IrAsSe [P213, cubic], selenium vacancy (V_Se) diffusion, ion charge: -2, path: the easiest by ML-HSE06 on a learned potential's paths -> migration barrier 3.21 eV